Surrogate-model predictions

- 3C-SiC, Ni-Al pair (Ni$_{\mathrm{i}}$–Al$_{\mathrm{Si}}$): estimated HSE06 binding energy (neutral pair from neutral constituents, energy cost of separating the pair) 1.56 eV